In place of calculations or measurements, all entries below give a machine-learned model's estimate of what the named method would yield. Some random noise has been added.

The short answer is that the estimated r2SCAN+rVV10 separation energy per unit area (after relaxation, impurity kept on the side that minimizes the energy) for La2SiO5(-101) (X1 oxyorthosilicate structure) coated with Ru(0001), with S at 0.82 monolayer coverage at the boundary (remark: this method failed a lab check: a work of adhesion's change between two substrates) is 0.46 J m⁻².
For a zirconium dopant on a germanium site adjacent to a sodium dopant on a silicon site in zinc-blende SiGe (F-43m, ordered arrangement of the alloy atoms), the estimated DFT-HSE06 complex binding energy for neutral pair from neutral constituents (positive if bound) is 2.6 eV.
When the LaSi2/Ge(001) interface with substitutional Sb on the Ge site (remark: an idealized interface) is treated with estimated DFT-r2SCAN, the segregation energy (dopant energy at the best interface site minus that inside the semiconductor) is -1.74 eV.
System: C at an interstitial site at the interface of PtIn2 on Si(111) (remark: an idealized interface); functional: estimated DFT-r2SCAN; segregation energy (final minus initial energy as the dopant leaves the semiconductor interior for the best interface site): -2.2 eV.
Here the interfacial work of separation for Al2O3(0001) (corundum structure) covered first with 8.9 atoms/nm² of N and then with In(101) (remark: not checked against measurements) is given by estimated DFT-r2SCAN as 0.9 J m⁻².
Estimated DFT-HSE06 predicts the association energy for neutral pair from neutral constituents (energy released on pairing) for the copper-silver pair ($\mathrm{Cu_{Ge}}$–$\mathrm{Ag_{i}}$) in zinc-blende SiGe (ordered alloy) to be about 1.8 eV.
The estimated DFT-HSE06 value of the binding energy (positive if they attract) (between neutral defects) for Bi on Ge's site next to interstitial S in diamond-cubic Ge (Fd-3m) is 0.82 eV.
The short answer is that the estimated DFT-HSE06 binding energy Eb for neutral defects (isolated defects minus complex) for a defect pair of substitutional Al and substitutional Zr in diamond-cubic Ge is about 0.1 eV.
For the segregation energy (minimum dopant energy over interface sites minus its energy within the semiconductor) of a single Pt interstitial at the interface between Yb and SiGe(001) (remark: an idealized interface), estimated DFT-r2SCAN yields about -3.8 eV.
Note that the estimated DFT-HSE06 E$_{bind}$ (positive means attraction) for neutral defects for Li on Si's site next to Sb on Si's site in zinc-blende SiGe (F-43m, an ordered alloy) is 1.3 eV.
